Estimates from a network trained on simulations for known or invented materials (not simulated directly):

When a neutral zinc vacancy defect in CaZn (Pm-3m) (Zn-rich conditions) is calculated with ML-r²SCAN, the ΔM_net is 0.0 μB.
We ran ML-r²SCAN on LaCu4Al8Si (I4/mmm) and found that its L* value is 77.
When a (331)-oriented Cr2Ni3Rh4O12 surface (Fd-3m) (from the bulk band edges) is calculated with ML-r²SCAN, the EA is 3.9 eV.
We ran ML-r2SCAN+D4 on Nd6TeSeN4Cl2 (F-43m) and found that its density is 5.9 g/cc.
We ran ML-r2SCAN+rVV10 shifted to the HSE06 gap on Rb2SeBr2Cl2 (Cmmm) and found that its refractive index along the c axis at 589 nm is 2.2.
We ran ML-r2SCAN+U on NiFe5O9 (P21/c) and found that its modulus of elasticity is 218 GPa.
When NbMoB2 (Amm2) is calculated with ML-r²SCAN, the absorption cross section per particle volume (C_abs/V) for a small sphere immersed in water, 400 to 700 nm is 14 μm²/μm³.
When Fe3V(PO4)4 (Pm) is calculated with ML-r2SCAN+U, the electron DOS effective mass is 8 mₑ.